Predictions of a model fitted to DFT for materials that may not exist

P63/mmc Hf(0001) on R-3m B6As(10-11) | ML-r²SCAN+rVV10 with HSE06 band edges (remark: this method failed a lab check) | Schottky barrier to the valence band 2.2 eV
Ta$_{2}$Se$_{3}$(10$\bar{1}$) on top of Nd$_{2}$O$_{2}$Se(0001) | ML-r²SCAN+rVV10 with HSE06 band edges (remark: this method failed a lab check; 4f levels left out) | Schottky barrier to the valence band 1.5 eV
NiTe$_{2}$(0001) on top of Pb$_{2}$O$_{3}$(10$\bar{1}$) | ML-r²SCAN+rVV10 with HSE06 band edges (remark: this method failed a lab check) | Schottky barrier to the valence band 1.6 eV
P63/mmc Zr2InN(0001) on P-4m2 InGaAs2(100) [zincblende (110)] | ML-r²SCAN+rVV10 with HSE06 band edges (remark: this method failed a lab check) | Schottky barrier to the valence band 0.7 eV
I41/amd Mo2N(001) on Pnma CaTiO3(010) | ML-r²SCAN+rVV10 with HSE06 band edges (remark: this method failed a lab check) | Schottky barrier to the valence band 3.5 eV
FeAl$_{6}$(100) on top of MoO$_{3}$(100) | ML-r²SCAN+rVV10 with HSE06 band edges (remark: this method failed a lab check) | Schottky barrier to the valence band 3.0 eV
Ru(10$\bar{1}$1) on top of HfSe$_{3}$(001) | ML-r²SCAN+rVV10 with HSE06 band edges (remark: this method failed a lab check) | Schottky barrier to the valence band 0.8 eV
Lu(10$\bar{1}$1) on top of GeF$_{2}$(101) | ML-r²SCAN+rVV10 with HSE06 band edges (remark: this method failed a lab check) | Schottky barrier to the valence band 3.3 eV